Surrogate-model predictions

Crystal & Space group & System & Theory & Remark & Result \\
\hline
anatase TiO2 & - & first-neighbour pair formed by one S atom in place of a host O atom and the Al_Ti substitutional defect & surrogate HSE06 & shallow levels aren't counted & thermodynamic charge transition level (+5/+3) from the valence band 1.94 eV \\
2H-MoS2 & P63/mmc & Na_Mo-H_i complex & ML-predicted HSE06 & shallow levels aren't counted & (-1/-2) level measured from the valence band maximum 0.63 eV \\
monoclinic HfO2 & - & B_Hf-Si_Hf pair & estimated HSE06 & shallow levels aren't counted & position of the -1/-3 level above the VBM 5.04 eV \\
4H-SiC & - & Li substituting for C with Sc on the Si sublattice as its nearest neighbour & surrogate HSE06 & shallow levels aren't counted & thermodynamic +2/+1 level above the valence band 0.41 eV \\
α-Al2O3 & - & P on O's site next to Ti on Al's site & ML-HSE06 & shallow levels aren't counted & +2/+1 level, VBM-referenced 2.22 eV \\
zinc-blende BAs & - & H interstitial adjacent to a single Mo atom replacing B & ML-HSE06 & shallow levels aren't counted & location of ε(+2/+1) above the valence band edge 0.58 eV \\
beta-Si3N4 & P63/m & single Y atom replacing Si paired with Nb occupying one Si site at nearest-neighbour distance & estimated HSE06 & shallow levels aren't counted & +1/0 ionization level above the VBM 0.42 eV \\
wurtzite ZnO & - & Se_O-Ti_Zn complex & ML-HSE06 & shallow levels aren't counted & thermodynamic +2/+1 level above the valence band 2.19 eV \\
CuAu-type InGaAs2 & - & nearest-neighbour pair of the O_i defect and the Ga vacancy, an ordered alloy & ML-estimated HSE06 & shallow levels aren't counted & (0/-1) level measured from the valence band maximum 0.03 eV \\
wurtzite GaN & - & silicon at a nitrogen site beside aluminum on the gallium site & ML-HSE06 & shallow levels aren't counted & +3/+1 ionization level above the VBM 0.46 eV \\
rock-salt MgO & - & As on Mg's site next to interstitial Na & estimated HSE06 & shallow levels aren't counted & ε(+3/+2) − E_V 2.06 eV \\
quartz-type GeO2 & - & extra, interstitial Cu atom beside Sc substituting for Ge & ML-estimated HSE06 & shallow levels aren't counted & 0/-2 level, VBM-referenced 5.25 eV \\
alpha-quartz SiO2 & P3221 & Al_Si-V_Si complex & surrogate HSE06 & shallow levels aren't counted & ε(0/-1) − E_V 2.16 eV \\
ZrSiO4 & I41/amd & complex of a vacant zirconium site and an extra, interstitial manganese atom & surrogate HSE06 & shallow levels aren't counted & ε(-2/-3) referenced to the valence band edge 4.35 eV \\
crystalline InGaZnO4, with Ga and Zn ordered in rows & - & Fe at a site normally held by Zn in the first coordination shell of an interstitial In atom & ML-predicted HSE06 & shallow levels aren't counted & transition level above valence band (+4/+3) 0.38 eV \\
monoclinic ZrO2 & P21/c & complex of one La atom in place of a host Zr atom and the Zr monovacancy at nearest-neighbour separation & ML-estimated HSE06 & shallow levels aren't counted & ε(-3/-5) above the valence band maximum 2.4 eV \\
HfZrO4 & Pc & single Y atom replacing Hf immediately neighbouring a single Sc atom replacing Hf, an ordered alloy & estimated HSE06 & shallow levels aren't counted & +2/+1 level, VBM-referenced 0.42 eV \\
tetragonal SrTiO3 & - & Al substituting for Ti and a single Mg atom replacing Ti side by side & estimated HSE06 & shallow levels aren't counted & energy of the 0/-1 transition above the valence band top 0.6 eV \\
fluorite CaF2 & - & Be_Ca-V_F complex & ML-estimated HSE06 & shallow levels aren't counted & ε(0/-1) referenced to the valence band edge 8.07 eV \\
rhombohedral LaAlO3 & - & O_La substitution beside B in place of one La atom & surrogate HSE06 & shallow levels aren't counted & energy of the -5/-6 transition above the valence band top 5.19 eV \\
zinc-blende GaP & - & first-neighbour pair formed by the La-on-Ga substitution and H at an interstitial site & ML-predicted HSE06 & shallow levels aren't counted & transition level above valence band (+1/-1) 1.37 eV \\
bixbyite Y2O3 & - & La_Y-Si_Y pair & ML-estimated HSE06 & shallow levels aren't counted & -1/-2 level relative to the VBM 5.44 eV \\
2H-WSe2 & - & Li substituting for W directly beside the P_Se substitutional defect & ML-estimated HSE06 & shallow levels aren't counted & transition level above valence band (0/-1) 0.58 eV \\
zinc-blende GaAs & - & Cr_i-Na_i complex & ML-predicted HSE06 & shallow levels aren't counted & ε(+2/+1) referenced to the valence band edge 0.62 eV \\